Surrogate-model predictions

Within ML-estimated r2SCAN+rVV10, P63mc Ru7B3(0001) on Fm-3m Xe(111) (remark: this method failed a lab check: work of separation) is found to have a work of separation of 0.4 J/m².
cubic NiAl(111) with a cubic V₃Sb(100) overlayer was studied in ML-estimated r2SCAN+rVV10, where its work of separation equals 3.89 J/m².
the TiN(001)–Li₂O(110) interface was studied in ML-estimated r2SCAN+rVV10 (remark: this method failed a lab check: a work of adhesion's change between two substrates), where its work of separation equals 0.89 J/m².
cubic NbRh₃(110) with a trigonal Sb₂Te(0001) overlayer was studied in ML-estimated r2SCAN+rVV10, where its work of separation equals 2.68 J/m².
Within ML-estimated r2SCAN+rVV10, cubic GdSb(100) with a tetragonal Fe₂B(001) overlayer is found to have a work of separation of 2.6 J/m².
Within ML-estimated r2SCAN+rVV10, orthorhombic Ti₃B₄(001) with a tetragonal Ta₂Si(211) overlayer is found to have a work of separation of 3.43 J/m².
Within ML-estimated r2SCAN+rVV10, orthorhombic Sr₂Ge(001) with a hexagonal Sm(0001) overlayer (remark: this method failed a lab check: work of separation) is found to have a work of separation of 1.28 J/m².
monoclinic Cu₂SnS₃(010) with a cubic Rh(110) overlayer was studied in ML-estimated r2SCAN+rVV10 (remark: this method failed a lab check: work of separation), where its work of separation equals 3.08 J/m².
Within ML-estimated r2SCAN+rVV10, tetragonal Na₂HgO₂(001) with an orthorhombic Rb₂PtS₂(013) overlayer is found to have a work of separation of 0.44 J/m².
Within ML-estimated r2SCAN+rVV10, P4/nmm LaSF(101) on Fm-3m LiF(100) is found to have a work of separation of 0.25 J/m².
Within ML-estimated r2SCAN+rVV10, orthorhombic BaZnF₄(010) with a cubic AlAs(100) overlayer is found to have a work of separation of 0.9 J/m².
P4/nmm LaOF(101) on P-3m1 La2O2Se(0001) was studied in ML-estimated r2SCAN+rVV10, where its work of separation equals 1.77 J/m².